RbScAl2Ni7B5N7 (space group P-1), neutral N vacancy, N-rich
functional: ML-DFT-r2SCAN
formation energy: 4.53 eV

InGa3N4 (space group Cm), Pu on Ga's site
functional: an ML model of the study of a defect (r2SCAN, against HSE06's band edges, with one trapped carrier's self-interaction removed)
remark: further charges may be stable
defect's formation energy in mid-gap, under the growth that favours it: 1.24 eV

Ba6Sr2PaMo3Cl32 (space group R3c), (01-12) face
functional: ML-r2SCAN+rVV10
ionization potential: 6.08 eV

Mg2SiO4 (space group Pnma), interstitial H
functional: an ML model of the study of a defect (r2SCAN, against HSE06's band edges, with one trapped carrier's self-interaction removed)
remark: further charges may be stable
defect's formation energy in mid-gap, under the growth that favours it: 1.49 eV

non-crystalline Si0.72Al0.17B0.11O0.873N0.658
functional: ML-r2SCAN+rVV10
remark: a learned potential made the glass
Young's modulus: 142 GPa

Cd10H11NO4S (space group R3)
functional: ML-r2SCAN+rVV10
hole mass: 2.12 m_e

HgCdS (Hg fraction 0.5)/In0.125Al0.5625Ga0.3125As0.375Sb0.625 interface grown on GaAs(001)
functional: ML-HSE06+SOC
remark: this method failed a lab check
electron barrier from the first layer into the second: 1.19 eV

LaZr14Al4Ga23Ir7 (space group P-6m2)
functional: ML-DFT-r2SCAN
estimated band gap: 0.00 eV

AgAu on amorphous HfO2
functional: ML-DFT-r2SCAN
remark: a learned potential made the glass; this method failed a lab check
effective work function: 4.37 eV

NdYO(PO4)2 (space group Pnma)
functional: ML-r2SCAN+U
mean electron effective mass: 4.2 electron masses

non-crystalline 31.2La2O3-61.1HfO2-7.6Bi2O3 (mol%)
functional: ML-r2SCAN+rVV10
remark: a learned potential made the glass
Young's modulus: 95 GPa

chalcopyrite CuAlTe2(110)/monoclinic ZrS3(001) interface
functional: ML-r2SCAN+rVV10
remark: this method failed a lab check
work of separation: 0.20 J/m²